| Compound | Space group | Functional | Work function φ [eV] |
|---|---|---|---|
| (100)-oriented AuCuSb surface | P4/nmm | ML-r2SCAN | 4.68 |